NbVRu in Imma was studied in ML-r²SCAN, where its cohesion energy equals 6.08 eV/atom.
Sr7Li7Nb7W7O45 in I-42d was studied in ML-r²SCAN, where its cohesion energy equals 6.24 eV/atom.
tetragonal ZnPt₄S₅ in I4̄m2 was studied in ML-r2SCAN+rVV10, where its cohesion energy equals 4.64 eV/atom.
Ba3Sr4La2Rh6 in P4 was studied in ML-r²SCAN, where its cohesion energy equals 3.95 eV/atom.
tetragonal K₂Ta₂O₅ in P4₂/mmc was studied in ML-r²SCAN, where its cohesion energy equals 6.20 eV/atom.
tetragonal NiIr₄Rh₄ in P4mm was studied in ML-r²SCAN, where its cohesion energy equals 6.12 eV/atom.
orthorhombic In₃N in Imm2 was studied in ML-r²SCAN, where its cohesion energy equals 2.89 eV/atom.
Within ML-r2SCAN+rVV10, orthorhombic RbNa₂BSe₃ in Pmmn is found to have a cohesion energy of 3.48 eV/atom.
orthorhombic CoPt₃Be₅ in Cmmm was studied in ML-r²SCAN, where its cohesion energy equals 5.12 eV/atom.
orthorhombic La₂GaWN₅ in Ima2 was studied in ML-r2SCAN+rVV10, where its cohesion energy equals 6.05 eV/atom.
Within ML-r2SCAN+rVV10, rhombohedral KAu₁₁Sb₂₀ in R3̄ is found to have a cohesion energy of 3.19 eV/atom.
Within ML-r²SCAN, cubic LuYNiCo in F4̄3m is found to have a cohesion energy of 4.71 eV/atom.
orthorhombic CaLaHf₂Al in Imm2 was studied in ML-r²SCAN, where its cohesion energy equals 4.54 eV/atom.
Within ML-r²SCAN, V6Ru5Pt in Immm is found to have a cohesion energy of 5.78 eV/atom.
Within ML-r2SCAN+rVV10, orthorhombic Na₂PH in Pnma is found to have a cohesion energy of 2.46 eV/atom.
Within ML-r²SCAN, AgSe6Cl2 in P-1 is found to have a cohesion energy of 2.46 eV/atom.
Within ML-r²SCAN, monoclinic SrTa₄S₈ in Cm is found to have a cohesion energy of 5.86 eV/atom.
Within ML-r²SCAN, CsRu2Si2 in I4/mmm is found to have a cohesion energy of 4.86 eV/atom.
orthorhombic CaAu₆Ag in Amm2 was studied in ML-r²SCAN, where its cohesion energy equals 3.47 eV/atom.
monoclinic K₃Ag₃Nb₂S₈ in C2/c was studied in ML-r2SCAN+rVV10, where its cohesion energy equals 4.14 eV/atom.
Within ML-r2SCAN+rVV10, monoclinic B₁₂H₁₁NO₃S₂ in P2₁ is found to have a cohesion energy of 4.86 eV/atom.
hexagonal Pd₆Si₂S in P6̄2m was studied in ML-r²SCAN, where its cohesion energy equals 4.62 eV/atom.
cubic AgTl in Pm3̄m was studied in ML-r²SCAN, where its cohesion energy equals 2.35 eV/atom.
orthorhombic HfZr₂Mn₂AlCu in Pmm2 was studied in ML-r²SCAN, where its cohesion energy equals 4.73 eV/atom.
La2C2N in C2/m was studied in ML-r2SCAN+rVV10, where its cohesion energy equals 6.54 eV/atom.
monoclinic Ca₁₀AlZn in C2/m was studied in ML-r²SCAN, where its cohesion energy equals 2.21 eV/atom.
Within ML-r²SCAN, TaGa18Hg3Ge2P24 in F-43m is found to have a cohesion energy of 3.44 eV/atom.
Within ML-r²SCAN, cubic Mg₈In₅Ga₃₅Co₁₆ in I4̄3m is found to have a cohesion energy of 3.24 eV/atom.
Within ML-r²SCAN, ZrPd3Zn2 in Cmmm is found to have a cohesion energy of 4.12 eV/atom.
rhombohedral Y₄Zn₂InAl in R3̄m was studied in ML-r²SCAN, where its cohesion energy equals 3.64 eV/atom.
Within ML-r2SCAN+rVV10, monoclinic Bi₄NbO₇I₃ in Pc is found to have a cohesion energy of 4.33 eV/atom.
Within ML-r²SCAN, Y4Ni2Te3As8Se3 in P1 is found to have a cohesion energy of 4.11 eV/atom.